ML-r2SCAN+rVV10 gives the (102) surface of LuMoN2 (Pnma) a work function Φ of 3.38 eV.
ML-r2SCAN predicts that Ta₃Ru₂In(101) (P4/mmm) has a work function Φ of 4.21 eV.
ML-r2SCAN predicts that the (111) surface of Mg3Au (Pm-3m) has a work function Φ of 3.89 eV.
ML-r2SCAN gives ordered Sc₁.₅In₀.₅N(10-13) (P-3m1) a work function Φ of 3.28 eV.
ML-RPBE gives Cu₅As₆(103) (Immm) a work function Φ of 4.58 eV.
ML-r2SCAN predicts that SrNi₁₀P₆(102) (Pnma) has a work function Φ of 4.15 eV.
ML-r2SCAN predicts that SrRhZn(001) (P4/nmm) has a work function Φ of 2.40 eV.
ML-r2SCAN predicts that Cr₃B₂(013) (Pnma) has a work function Φ of 4.73 eV.